# Estimates from a network trained on simulations for known or invented materials

[ML-HSE06 with spin–orbit coupling] junction between Ga0.9375In0.0625As and GaAs on a (110) GaAs substrate (remark: this method failed a lab check): conduction band discontinuity ΔEc (positive if higher in GaAs) = 0.07 eV
[ML-r²SCAN] Pb2Pa2O7 (Cc): hole eff. mass = 1.77 m_0
[ML-r²SCAN] a-SiO2/(P,Tc)Ox/a-HfO2 (P:Tc = 75:25 in the interlayer) (remark: a learned potential made the glass; this method failed a lab check; the HfO2 is largely crystalline): threshold voltage shift = -0.459 V
[ML-r²SCAN] SrCaTi2W2O12 (P-1), at 300 K: lattice contribution to thermal conductivity in the isotopically pure limit = 2.16 W m⁻¹ K⁻¹
[ML-r2SCAN+rVV10] BaRa3Sr6As8 (R3): estimated energy gap = 1.06 eV
[ML-r2SCAN+rVV10] Y2AgCuO4 (P-6m2), (10-17)-oriented surface: surface energy = 1.17 J/m^2
[ML-RPBE] HfTi3B2 (Amm2), (010) surface: OH adsorption energy using the revised PBE functional of Hammer, Hansen and Nørskov = -2.31 eV
[ML-r2SCAN+rVV10] AuZn2CSe4 (I-4): bulk modulus K = 67 GPa
[an ML model of the study of a defect (r2SCAN+rVV10, against HSE06's band edges)] CuAlS2 (Pna21), point defect Mg_Al (remark: further charges may be stable): formation energy of the defect with the Fermi level at mid-gap, under growth conditions that favour it = -0.20 eV
[ML-r²SCAN] spinel Co2MnS4: hole eff. mass = 3.2 m_0
[ML-r²SCAN] InSnF5 (Immm) (remark: without LO-TO splitting): highest phonon wavenumber at q = 0 (without LO–TO splitting) = 509 cm-1
[ML-r²SCAN] c-BN(110) contacted by TiNi: areal energy density of the interface = 2.67 J/m^2
[ML-r2SCAN+rVV10] film of YRh2(100) on Rh2P(110), fit 3 (remark: this method failed a lab check): ideal work of separation = 3.46 J/m^2
[ML-HSE06 with spin–orbit coupling] Zn0.6875Mg0.3125Se/Al0.8125Ga0.1875As0.125P0.875 on Ge(110) (remark: this method failed a lab check): conduction band discontinuity ΔEc (positive if higher in Al0.8125Ga0.1875As0.125P0.875) = -0.08 eV
[ML-r²SCAN] Rh2B6Zn (C2/m): plasma frequency = 3.30 eV
[ML-r²SCAN] Ni–La–Hf glass (67 at.% Ni, 19 at.% La and 14 at.% Hf) (remark: a learned potential made the glass; the modulus is about 15% above a fully relaxed glass's): elastic modulus (E) = 70 GPa